Estimated by a model fitted to DFT

- cobalt disilicide (111) with a zirconium nitride (100) overlayer: estimated r2SCAN+rVV10 work of separation W_sep 2.41 J/m²
- Ba₂ZnN₂(101) with a Ca₄As₂O(101) overlayer: estimated r2SCAN+rVV10 work of separation W_sep 0.98 J/m²
- Pm-3n V3Sb(110) on P4132 Mo3Al2C(110): estimated r2SCAN+rVV10 work of separation W_sep 5.74 J/m²
- calcium sulfide (100) with a lithium hydroxide (001) overlayer: estimated r2SCAN+rVV10 work of separation W_sep 0.44 J/m²
- C2/m CuAl(11-2) on P63/mmc Tl(10-11): estimated r2SCAN+rVV10 work of separation W_sep 1.34 J/m²
- copper niobium selenide (110) with a gadolinium scandate (100) overlayer: estimated r2SCAN+rVV10 work of separation W_sep 0.99 J/m²
- Co₂MnSi(211) with a niobium disilicide (0001) overlayer: estimated r2SCAN+rVV10 work of separation W_sep 4.43 J/m²
- lithium iodide (111) with an Y₃Ge₅(010) overlayer: estimated r2SCAN+rVV10 (remark: this method failed a lab check: work of separation) work of separation W_sep 0.56 J/m²
- platinum manganese (001) with a CoGa₃(001) overlayer: estimated r2SCAN+rVV10 work of separation W_sep 3.54 J/m²
- Fd-3m Mg2GeO4(110) on P-43m Cu3TaTe4(110): estimated r2SCAN+rVV10 work of separation W_sep 1.02 J/m²
- osmium monosilicide (100) with a Ba₂ZnAs₂(010) overlayer: estimated r2SCAN+rVV10 work of separation W_sep 2.27 J/m²
- potassium niobate (100) with a Ti₃AlN(110) overlayer: estimated r2SCAN+rVV10 (remark: this method failed a lab check: work of separation) work of separation W_sep 1.03 J/m²
- CoGa(110) with an Y₄C₅(100) overlayer: estimated r2SCAN+rVV10 work of separation W_sep 1.69 J/m²
- CuAu(110) with a terbium arsenide (100) overlayer: estimated r2SCAN+rVV10 work of separation W_sep 1.74 J/m²
- cobalt monosilicide (111) with a platinum ditelluride (0001) overlayer: estimated r2SCAN+rVV10 work of separation W_sep 1.71 J/m²
- Fm-3m TaC(100) on Fm-3m Ag(100): estimated r2SCAN+rVV10 work of separation W_sep 1.74 J/m²